Machine-learning estimates for possibly hypothetical materials (not first-principles results):

| crystal | functional | remark | W<sub>sep</sub> [J/m^2] |
|---|---|---|---|
| Fm-3m GeTe(100) on Pna21 BeSiN2(010) | ML-r²SCAN+rVV10 | this method failed a lab check | 0.96 |
| tetragonal Pt<sub>2</sub>Si(101) covered by orthorhombic Sc<sub>2</sub>S<sub>3</sub>(001) | ML-r²SCAN+rVV10 | this method failed a lab check | 1.16 |
| I4/mmm In(101) on F-43m AlAs(110) | ML-r²SCAN+rVV10 | this method failed a lab check | 0.74 |
| cubic La<sub>2</sub>Hf<sub>2</sub>O<sub>7</sub>(110) covered by cubic AlAs(110) | ML-r²SCAN+rVV10 | this method failed a lab check | 1.00 |
| R-3m HgIn(01-12) on Pm-3m PrHg(100) | ML-r²SCAN+rVV10 | this method failed a lab check | 2.16 |
| I41/a SrMoO4(001) on P42/mnm TaO2(110) | ML-r²SCAN+rVV10 | this method failed a lab check | 1.26 |
| tetragonal ZrAl<sub>3</sub>(001) covered by hexagonal Ru<sub>2</sub>B<sub>3</sub>(10-10) | ML-r²SCAN+rVV10 | this method failed a lab check | 3.94 |
| trigonal CaSb<sub>2</sub>O<sub>6</sub>(10-11) covered by cubic Pt(111) | ML-r²SCAN+rVV10 | this method failed a lab check | 1.41 |
| rhombohedral CuAlO<sub>2</sub>(01-12) covered by cubic CsPbBr<sub>3</sub>(100) | ML-r²SCAN+rVV10 | this method failed a lab check | 0.51 |
| orthorhombic Bi<sub>2</sub>GeO<sub>5</sub>(100) covered by orthorhombic CaTiO<sub>3</sub>(010) | ML-r²SCAN+rVV10 | this method failed a lab check | 1.85 |
| cubic SrTiO<sub>3</sub>(110) covered by cubic Na(110) | ML-r²SCAN+rVV10 | this method failed a lab check | 1.01 |
| cubic CaF<sub>2</sub>(111) covered by cubic TaC(100) | ML-r²SCAN+rVV10 | this method failed a lab check | 0.70 |
| trigonal MgO<sub>2</sub>H<sub>2</sub>(0001) covered by tetragonal TiAl<sub>3</sub>(101) | ML-r²SCAN+rVV10 | this method failed a lab check | 0.37 |
| rhombohedral Bi<sub>2</sub>Te<sub>2</sub>Se(0001) covered by cubic Th(111) | ML-r²SCAN+rVV10 | this method failed a lab check | 1.49 |
| tetragonal ZrGeO<sub>4</sub>(103) covered by tetragonal AgGaS<sub>2</sub>(101) | ML-r²SCAN+rVV10 | this method failed a lab check | 1.24 |
| cubic BeTe(110) covered by rhombohedral AlF<sub>3</sub>(0001) | ML-r²SCAN+rVV10 | this method failed a lab check | 0.94 |
| I-42d MgSiAs2(110) on Pm-3n Nb3Au(100), fit 2 | ML-r²SCAN+rVV10 | this method failed a lab check | 2.71 |
| monoclinic Cu<sub>2</sub>GeSe<sub>3</sub>(010) covered by orthorhombic CoB(001) | ML-r²SCAN+rVV10 | this method failed a lab check | 1.91 |
| Im-3m Nb(110) on Pnma CoB(210) | ML-r²SCAN+rVV10 | this method failed a lab check | 5.00 |
| rhombohedral RbErO<sub>2</sub>(0001) covered by cubic K<sub>2</sub>S(111) | ML-r²SCAN+rVV10 | this method failed a lab check | 0.51 |
| Fm-3m Al(111) on Fm-3m K2PtCl6(110) | ML-r²SCAN+rVV10 | this method failed a lab check | 0.71 |
| monoclinic As<sub>2</sub>S<sub>3</sub>(010) covered by tetragonal CuAlTe<sub>2</sub>(110) | ML-r²SCAN+rVV10 | this method failed a lab check | 0.28 |
| rhombohedral Bi<sub>2</sub>Te<sub>2</sub>Se(0001) covered by TaN(10-10) [P-6m2] | ML-r²SCAN+rVV10 | this method failed a lab check | 0.33 |
| orthorhombic Zr<sub>3</sub>AlN(001) covered by cubic Ag(100) | ML-r²SCAN+rVV10 | this method failed a lab check | 2.49 |
| hexagonal Ta<sub>2</sub>AlC(0001) covered by hexagonal Ta<sub>2</sub>AlC(0001), fit 2 | ML-r²SCAN+rVV10 | this method failed a lab check | 6.41 |
| cubic InP(110) covered by orthorhombic Sn<sub>2</sub>S<sub>3</sub>(001) | ML-r²SCAN+rVV10 | this method failed a lab check | 0.34 |
| trigonal SiO<sub>2</sub>(10-10) covered by tetragonal WB(001) | ML-r²SCAN+rVV10 | this method failed a lab check | 2.54 |
| R-3m RbNdS2(10-14) on Cmcm BaPdS2(110) | ML-r²SCAN+rVV10 | this method failed a lab check | 0.51 |
| P63/mmc WB2(0001) on P63/mmc Zr(0001) | ML-r²SCAN+rVV10 | this method failed a lab check | 5.81 |
| C2/c Nb2O5(100) on R-3c TeO3(0001) | ML-r²SCAN+rVV10 | this method failed a lab check | 2.51 |
| cubic ZnTe(110) covered by orthorhombic HfGeTe<sub>4</sub>(010) | ML-r²SCAN+rVV10 | this method failed a lab check | 0.18 |
| cubic NiO(100) covered by tetragonal TlInTe<sub>2</sub>(100) | ML-r²SCAN+rVV10 | this method failed a lab check | 0.47 |